# A fitted model's guesses for real and hypothetical materials (not first-principles results)

Compound; Symmetry; System; Functional; Remark; Result
Se₄H₆O₇Ba; P2₁, monoclinic; -; ML-DFT-HSE06; -; predicted energy band gap 4.47 eV
KAl₄Ag₃Se₈; I4/m, tetragonal; Ag and Al on each other's sites, charge: 0; ML-DFT-r2SCAN; -; ΔE for site exchange of a nearby atom pair 1.56 eV
non-crystalline Se₀.₇₄Ge₀.₁₈Si₀.₀₈; -; -; ML-r²SCAN+D3; a learned potential made the glass; predicted band gap (tail states excluded) 1.83 eV
Mg₃TaO₅; P3, trigonal; (101̄0) facet; ML-DFT-r2SCAN; -; surface energy per unit area 1.25 J/m2
BaₓSr₁₋ₓZrO₃ (x = 0.5)/PbTiₓGe₁₋ₓO₃ (x = 0.5), coherently strained to (001)-oriented SrZr₀.₂₅Sn₀.₇₅O₃; -; -; an ML model of a dielectric-dependent hybrid+SOC; this method failed a lab check; ΔEc (PbTi₀.₅Ge₀.₅O₃ relative to Ba₀.₅Sr₀.₅ZrO₃) -1.15 eV
Zr₅Si₃ (101̄0)/CuAlTe₂ (110) interface; -; -; ML-r²SCAN+rVV10 with HSE06 band edges; this method failed a lab check; n-type SBH 1.19 eV
amorphous SiO₂/HfO₂ gate stack with 75% Zr–25% Po oxide dipole layer; -; -; ML-DFT-r2SCAN; "a learned potential made the glass; this method failed a lab check; the HfO2 is largely crystalline"; threshold voltage shift -0.532 V
ScBN₂; P1̄, triclinic; (001) facet, from the bulk band edges; ML-DFT-HSE06; -; ionization potential (IP) 5.74 eV
NiBi₂/GaP (100) Schottky contact; -; -; ML-r²SCAN with HSE06 band edges; this method failed a lab check; n-type SBH 1.28 eV
Zr₅AlGe₂N; Cmcm, orthorhombic; -; ML-DFT-r2SCAN; -; predicted energy band gap 0.00 eV
amorphous Al46Co37Hf17 oxide; -; -; ML-r²SCAN with HSE06's shift; "a learned potential made the glass; this method failed a lab check"; predicted Tauc optical gap 4.27 eV
Cu2As on AlGaN2(10-10); -; -; ML-r²SCAN with HSE06 band edges; this method failed a lab check; n-type SBH 2.00 eV